We used a machine-learned model to estimate what the named method would give for every value below; these are not calculations or measurements. Some random noise has been added.

In the case of an extra Mo atom between lattice sites immediately neighbouring the Nb_Zn substitutional defect in ZnS (F-43m), the neutral-pair binding energy (positive when the pair is more stable than its separate neutral parts) from ML-estimated HSE06 is 2.1 eV.
With the ML-estimated r2SCAN functional, the dopant segregation energy (positive if the dopant prefers the semiconductor interior to every interface site) for a single Cl interstitial at the junction of amorphous Lu0.8Ti0.2O1.6 and Si(001) (remark: an idealized interface; a learned potential made the glass) works out to -4.0 eV.
For the work of separation (relaxed separated slabs minus the joined interface, per unit area, with the impurity on its preferred side) of an overlayer of Ta(110) on LiYF4(101) (scheelite structure) with 7.7 F atoms per square nanometre at the buried interface (remark: this method failed a lab check: a work of adhesion's change between two substrates), ML-estimated r2SCAN+rVV10 yields 0.6 J/m².
What does ML-estimated r2SCAN give for the interface segregation energy (lowest-energy interface site minus semiconductor bulk site) of an extra Sc atom between lattice sites where ScPt meets Si(111) (remark: an idealized interface)? -2.1 eV.
Estimated interfacial segregation energy (energy at the preferred interface site, taking the semiconductor interior as zero) for a substitutional C atom at the interface of PdGe (MnP type) on Si(001) (remark: an idealized interface) (ML-estimated r2SCAN): -0.8 eV.
In the ML-estimated r2SCAN+rVV10 description of the Mo(110)-on-ZrO2(101) (tetragonal zirconia structure) interface carrying 2.9e14 C atoms per square centimetre (remark: this method failed a lab check: a work of adhesion's change between two substrates), the film-substrate work of separation (including relaxation, with the impurity remaining on the surface where it is more stable) is about 1.7 J/m².
The bulk-to-interface transfer energy (dopant energy at the best interface site minus that in the semiconductor) for the Hf interstitial at the plane of contact between Rh2Si and Si(110) (remark: an idealized interface), according to ML-estimated r2SCAN, is -2.4 eV.
For the nearest-neighbour pair of Al substituting for Si and an interstitial B atom in SiGe, ordered as zinc blende (the real alloy is random), the binding energy (separated minus paired, all defects neutral) at the ML-estimated HSE06 level of theory is 1.9 eV.
The ML-estimated r2SCAN result for the interfacial segregation energy (energy at the preferred interface site, taking the semiconductor interior as zero) of an interface between Sr and Si(110) containing Se on the Si sublattice (remark: an idealized interface) is about -5.0 eV.
ML-estimated HSE06 puts the defect binding energy (pair and separate parts all uncharged, positive means bound) for an interstitial Cr atom adjacent to an extra Li atom between lattice sites in Ge (Fd-3m) at 0.9 eV.
Within the ML-estimated HSE06 approximation, the defect-pair binding energy (all species neutral, positive for attraction) for interstitial F with one Ga atom in place of a host Ge atom as its nearest neighbour in SiGe takes the value 1.0 eV.
In the ML-estimated r2SCAN description of substitutional Bi in the interfacial region of Lu/Si(111) (remark: an idealized interface), the bulk-to-interface transfer energy (dopant energy at the best interface site minus that in the semiconductor) is -1.82 eV.
In this work, the work of separation for Os(0001) on C-ended WC(0001) (tungsten carbide structure) with 0.31 ML of Ti between them (remark: not checked against measurements) at the ML-estimated r2SCAN level is 2.3 J/m².
Turning to Rh(001) in contact with Sc2O3(110) (bixbyite structure) across an interface containing 1.5e14 atoms/cm² of F (remark: this method failed a lab check: a work of adhesion's change between two substrates), the ML-estimated r2SCAN+rVV10 work of separation (relaxed separated slabs minus the joined interface, per unit area, with the impurity on its preferred side) amounts to 1.6 J/m2.
At the ML-estimated r2SCAN level, the relaxed work of separation (impurity left on the energetically preferred surface) for X1 oxyorthosilicate-type La2SiO5(100) covered first with an amount of H equivalent to 1/4 ML and then with Co(0001) (remark: not checked against measurements) is 0.53 J/m².
The short answer is that the ML-estimated r2SCAN best-site segregation energy for the Ni_i defect sitting between the Ta5Si3 film and the Si(111) surface (remark: an idealized interface) is -0.89 eV.
